Estimated by a model fitted to DFT

diamond cubic Si (Fd-3m), interstitial Mn next to interstitial Ni; ML-HSE06; binding energy (positive if they attract) (Mn_i(+1) + Ni_i(0) → Mn_i–Ni_i(+1)): 0.32 eV
3C-carborundum, Sn incorporated on the Si sublattice next to Ga incorporated on the Si sublattice; estimated HSE06; binding energy (positive if they attract) (Fermi level at the conduction band's bottom): -0.08 eV
gallium mononitride (GaN), Zr incorporated on the Ga sublattice next to C incorporated on the Ga sublattice; estimated HSE06; binding energy (positive if they attract) (C_Ga(+1) + Zr_Ga(+1) → C_Ga–Zr_Ga(+2)): 0.04 eV
monoclinic hafnium(IV) oxide (P2<sub>1</sub>/c), Sn incorporated on the Hf sublattice next to a Hf antisite on the O site; estimated HSE06; binding energy (positive if they attract) (Hf_O(+4) + Sn_Hf(0) → Hf_O–Sn_Hf(+4)): 1.22 eV
diamond (carbon), vanadium on a lattice site next to O on a lattice site; ML-predicted HSE06; binding energy (positive if they attract) (O_C(-1) + vanadium_C(-1) → O_C–vanadium_C(-2)): 4.07 eV
bixbyite diindium trioxide, Zr incorporated on the In sublattice next to As incorporated on the In sublattice; estimated HSE06; binding energy (positive if they attract) (Fermi level at the conduction band's bottom): 0.26 eV
α-Al2O3 (R-3c), Zn on Al's site next to interstitial C; ML-estimated HSE06; binding energy (positive if they attract) (Zn_Al(-1) + C_i(0) → Zn_Al–C_i(-1)): 0.37 eV
alpha-quartz SiO2 (P3221), interstitial Cu next to interstitial K; ML-HSE06; binding energy (positive if they attract) (Cu_i(-1) + K_i(+1) → Cu_i–K_i(0)): 1.93 eV